ML-r²SCAN+U predicts that Mg4Cd2Hg3O9 (Cc, #9) has a band gap pressure coefficient of 7 meV/GPa. ML-r2SCAN gives FrAlH4 (Pnma, #62) a band gap pressure coefficient of -46 meV/GPa. ML-r2SCAN predicts that Ba2NF (P-3m1) has a band gap pressure coefficient of -18 meV/GPa. ML-r²SCAN+rVV10 predicts that B12H10Cl2HgN4O2 (P2/c, #13) has a band gap pressure coefficient of -97 meV/GPa. ML-r²SCAN+rVV10 predicts that Sr6Se5S (C2/m, #12) has a band gap pressure coefficient of -45 meV/GPa. ML-r²SCAN+rVV10 predicts that Sc7B7TeSe23 (P2_1/m, #11) has a band gap pressure coefficient of -21 meV/GPa. ML-r2SCAN gives AlVIr2Sb2 (Pmn2_1, #31) a band gap pressure coefficient of -1 meV/GPa. ML-r²SCAN+rVV10 gives Tl3SbS3 (P213) a band gap pressure coefficient of -81 meV/GPa. ML-r2SCAN predicts that Ca2Ru3O8 (C2/m, #12) has a band gap pressure coefficient of -9 meV/GPa. ML-r²SCAN+U gives CaNi3Ta2O8(OH)2 (R-3m, #166) a band gap pressure coefficient of -25 meV/GPa. ML-r2SCAN predicts that CsLi2AsO4 (Fdd2, #43) has a band gap pressure coefficient of 102 meV/GPa. ML-r²SCAN+rVV10 gives WSeO4 (C2/c, #15) a band gap pressure coefficient of -23 meV/GPa. ML-r2SCAN gives Th2N3H (P3m1, #156) a band gap pressure coefficient of -19 meV/GPa. ML-r²SCAN+rVV10 gives ZnMnLa4Se8 (P-4) a band gap pressure coefficient of -34 meV/GPa. ML-r2SCAN predicts that La2CaZrO6 (R-3, #148) has a band gap pressure coefficient of 8 meV/GPa. ML-r²SCAN+rVV10 gives AgCl3Sc2Se2 (P-4m2, #115) a band gap pressure coefficient of -37 meV/GPa.